Machine-learning estimates for possibly hypothetical materials (not calculations)

ML-r2SCAN+rVV10 gives amorphous 55SnO$_2$·17In$_2$O$_3$·28.1SiO$_2$ (remark: a learned potential made the glass) a Young's modulus of 103 GPa.
ML-r²SCAN predicts that Fe$_{52}$Ni$_{34}$Nb$_{14}$ amorphous alloy (remark: a learned potential made the glass; the modulus is about 15% above a fully relaxed glass's) has a Young's modulus of 139 GPa.
ML-r2SCAN+rVV10 gives amorphous Ta37Ir28Ca25Ti10 oxide (remark: a learned potential made the glass) a Young's modulus of 86 GPa.
ML-r2SCAN+rVV10 predicts that amorphous Si48H32C20 at 2.045 g/cm³ (remark: a learned potential made the glass) has a Young's modulus of 88 GPa.